Formula, Symmetry, Case, Theory, E_form [eV]
Pd₃Ge, Pmmn, "neutral Pd vacancy defect (Vac_Pd), palladium chemical potential at its upper limit", ML-r2SCAN, 0.9
Ta₄Se₂S₅, R3, "neutral S vacancy defect (Vac_S), sulfur chemical potential at its upper limit", ML-r²SCAN+rVV10, 3.8
Ni₃Y₂Ge₂O₁₂, C2/m, "neutral O vacancy defect (Vac_O), oxygen chemical potential at its upper limit", ML-r2SCAN, 1.5
PdPt, I41/amd, "neutral Pt vacancy, Pt-rich", ML-r2SCAN, 1.1
LaSc5Pd6, Cmmm, "neutral Sc vacancy, Sc-rich", ML-r2SCAN, 1.9
C5H6O7U, P21, "neutral C vacancy, C-rich", ML-r2SCAN, 0.8
GeHf₆Sb₄, R3̄m, "neutral Sb vacancy defect (Vac_Sb), antimony chemical potential at its upper limit", ML-r2SCAN, 3.3
Mo₂AcSrO₆, Pmn2₁, "neutral O vacancy defect (Vac_O), oxygen chemical potential at its upper limit", ML-r2SCAN, 5.5
Al₉Co₂Sr, P6/mmm, "neutral Al vacancy defect (Vac_Al), aluminum chemical potential at its upper limit", ML-r2SCAN, 2.3
ThPdS₂, P2₁/c, "neutral S vacancy defect (Vac_S), sulfur chemical potential at its upper limit", ML-r2SCAN, 3.1
Ti₂ScKO₆, R3, "neutral O vacancy defect (Vac_O), oxygen chemical potential at its upper limit", ML-r2SCAN, 6.0
CaCd2As2, P-3m1, "neutral Cd vacancy, Cd-rich", ML-r2SCAN, 1.6
silver pyrosulfate, C2/c, "neutral S vacancy defect (Vac_S), sulfur chemical potential at its upper limit", ML-r2SCAN, 6.7
ScMoGe, Pnma, "neutral Sc vacancy, Sc-rich", ML-r2SCAN, 3.5
InZn₂N, Pmc2₁, "neutral N vacancy defect (Vac_N), nitrogen chemical potential at its upper limit", ML-r2SCAN, 0.6
Sr4La2Cd6O13, Fmmm, "neutral Sr vacancy, Sr-rich", ML-r2SCAN, 8.0